Neither calculated nor measured, every value below is a machine-learned model's estimate of what the named method would find. Some random noise has been added.

For W(110) bonded to Nb2O5(111) (B-type pentoxide structure) with an amount of F equivalent to 0.57 ML in between (remark: this method failed a lab check: a work of adhesion's change between two substrates), surrogate r2SCAN+rVV10 gives the relaxed separation energy per unit area as about 0.7 J/m².
For FeSi-type CoSi(110) coated with Sn(100), with a sheet density of 6.2e14 B atoms per cm² at the boundary (remark: this method has passed no lab check, and failed one on pairs that react), the relaxed work of separation (cost per unit area of detaching the film, with the impurity on the more favourable face) at the surrogate r2SCAN+rVV10 level of theory is about 1.1 J/m2.
The relaxed work of adhesion that surrogate r2SCAN+rVV10 assigns to MoB(112) (α-MoB structure) coated with RuAl(110), with Cr impurities at 3.9e14 cm⁻² at the boundary (remark: this method has passed no lab check, and failed one on pairs that react) is 3.81 J/m2.
In this work, the binding energy of the added interstitial for an extra Al atom between lattice sites held at a vacancy whose nearest neighbours include two N in silicon (remark: all defects neutral) at the surrogate HSE06 level is about 3.50 eV.
[surrogate r2SCAN] The impurity-modified work of separation for the Re(0001)/tugarinovite-type MoO2(-101) interface with 8.6 atoms/nm² of Mn (remark: not checked against measurements) is 2.6 J/m².
The surrogate HSE06 prediction for the pair dissociation energy (energy needed to split the neutral pair into isolated neutral defects) of As on the O sublattice next to the C-on-O substitution in Y2O3 (Ia-3) is 2.7 eV.
The relaxed separation work (lower of the values for leaving the impurity on the film or on the substrate) for TiN(001) bonded to caesium chloride-type RuSi(110) with 12.1 atoms/nm² of Mg in between (remark: this method has passed no lab check, and failed one on pairs that react), according to surrogate r2SCAN+rVV10, is about 1.69 J/m2.
Surrogate r2SCAN+rVV10 puts the relaxed adhesion energy (work per area to split the interface, minimized over which surface keeps the impurity) for an overlayer of Tl(0001) on MnP-type PtSi(011) with C at 9.4 atoms per nm² at the buried interface (remark: this method has passed no lab check, and failed one on pairs that react) at 1.3 J/m2.
The surrogate HSE06 value of the pairing energy (isolated neutral defects minus neutral pair, positive if bound) for O at an interstitial site paired with interstitial F at nearest-neighbour distance in SiGe (F-43m) is 1.0 eV.
Density functional theory with surrogate HSE06 puts the pair binding strength (energy by which the neutral pair lies below its separate neutral constituents) for monoclinic HfO2 containing a single Au interstitial and the Mo-on-Hf substitution as nearest neighbours at 0.88 eV.
Note on Au at a site normally held by Ga and a single Mn interstitial side by side in InGaAs2 (remark: all defects neutral): binding energy with surrogate HSE06 is 1.70 eV.
For Mo(110) on NbC(001) (rock salt structure) with a sheet density of 6.0e14 O atoms per cm² between them (remark: not checked against measurements), we find the surrogate r2SCAN work of separation after relaxation to be 0.8 J/m².
The pair binding energy (neutral charge states, negative if unbound) for the first-neighbour pair formed by the Pd-on-B substitution and interstitial B in cubic BN, according to surrogate HSE06, is 2.16 eV.
The surrogate HSE06 functional places the defect binding energy (pair and separate parts all uncharged, positive means bound) for the nearest-neighbour configuration of interstitial Hf and one B atom in place of a host Si atom in silicon at 1.5 eV.
For the Sr_Ce substitutional defect paired with Bi substituting for O at nearest-neighbour distance in CeO2, the binding energy (neutral pair relative to its separate neutral parts, positive if bound) at the surrogate HSE06 level of theory is 1.8 eV.
Using surrogate HSE06, we find that the pair binding energy (neutral charge states, negative if unbound) for substitutional Sr on the Zn site paired with Ge substituting for Zn at nearest-neighbour distance in ZnSe (F-43m) is 0.7 eV.
